# Neural-network predictions for known or invented materials (not first-principles results)

Compound & Symmetry & Case & Functional & Remark & Result \\
\hline
amorphous Al54Si28Sc18 oxide & - & - & an ML model of a learned potential & - & mass density ρm 2.84 g/cm³ \\
amorphous As84Ta16 oxynitride with 9% N & - & - & ML-r²SCAN & a learned potential made the glass & predicted band gap including tail states 2.83 eV \\
CrLaO8PdSr3 & P21/c, no. 14 & - & ML-r2SCAN+U and HSE06 & - & static dielectric constant κ 19.0 \\
IrGe on InGaAs2(110) & - & - & ML-r²SCAN & - & interfacial energy per unit area (γ_int) 0.86 J/m² \\
CsF4RbSr & I4mm, no. 107 & - & ML-r²SCAN & - & bulk modulus 33.3 GPa \\
Mn2Sc2S5 & C2221 & - & ML-r2SCAN+rVV10 & - & modulus of rigidity 38.6 GPa \\
MgO4SiTl2 & Pc, no. 7 & - & ML-r²SCAN & - & predicted band-gap energy 2.96 eV \\
Nb3Ir on an a-HfO2 substrate, with 7 O/nm² at the interface & - & - & ML-r²SCAN & a learned potential made the glass; this method failed a lab check & metal gate effective work function 4.21 eV \\
H2SiCO & Pnma, no. 62 & - & ML-HSE & - & predicted band-gap energy 5.96 eV \\
As2CuO7Sc & C2, no. 5 & - & ML-r²SCAN & - & static dielectric constant κ 12.5 \\
Mg2MnPd8 & C2/m, no. 12 & - & ML-GGA-PBEsol & - & bulk modulus 155 GPa \\
Al2As5InSc2 & I-42m, no. 121 & In self-interstitial (In_i) & ML-HSE & further charges may be stable & E(+1/0) - E_VBM 1.47 eV \\